# Predictions of a model fitted to DFT for materials that may not exist (not first-principles results)

monoclinic C8H16N6NiO4 [P21/c]; ML-DFT-HSE06; estimated band gap: 4.43 eV
triclinic Bi16O40Se7Ti [P1]; ML-DFT-HSE06; estimated band gap: 3.77 eV